Machine-learning estimates, not calculations

With ML-HSE06, we obtain for B on Al's site next to Lu on Al's site in wurtzite AlN (space group P63mc) (remark: shallow levels aren't counted) a transition level above valence band (+1/0) of 0.84 eV.
With surrogate HSE06, we obtain for a nearest-neighbor Nᵢ–Ge_Si pair in low quartz (SiO₂) (remark: shallow levels aren't counted) a transition level above valence band (+2/+1) of 0.74 eV.
With ML-estimated HSE06, we obtain for a nearest-neighbor Be_Hf–Al_Hf pair in orthorhombic HfO₂ (space group Pca2₁) (remark: shallow levels aren't counted) a transition level above valence band (+1/0) of 0.84 eV.
With ML-HSE06, we obtain for a nearest-neighbor Si_Hf–C_Hf pair in monoclinic ordered Hf₀.₅Zr₀.₅O₂ (space group Pc) (alloy with ordered site occupancy) (remark: shallow levels aren't counted) a transition level above valence band (-4/-5) of 5.32 eV.
Calculations on a nearest-neighbor Re_Si–P_C pair in 4H-SiC with ML-estimated HSE06 (remark: shallow levels aren't counted) yield a transition level above valence band (+1/0) of 2.1 eV.
With surrogate HSE06, we obtain for interstitial C next to interstitial F in wurtzite GaN (space group P63mc) (remark: shallow levels aren't counted) a transition level above valence band (0/-1) of 2.52 eV.
With surrogate HSE06, we obtain for a nearest-neighbor Hᵢ–Cuᵢ pair in h-BN (space group P6₃/mmc) (remark: shallow levels aren't counted) a transition level above valence band (+1/0) of 2.06 eV.
With ML-estimated HSE06, we obtain for a nearest-neighbor Se_O–F_O pair in alpha-Al₂O₃ (space group R-3c) (remark: shallow levels aren't counted) a transition level above valence band (+3/+2) of 1 eV.
With surrogate HSE06, we obtain for Lu on Zr's site next to a vacancy of O in monoclinic ZrO2 (space group P21/c) (remark: shallow levels aren't counted) a transition level above valence band (-1/-2) of 5.21 eV.
Calculations on a nearest-neighbor Cᵢ–F_O pair in bixbyite In₂O₃ with ML-predicted HSE06 (remark: shallow levels aren't counted) yield a transition level above valence band (+3/+1) of 1.98 eV.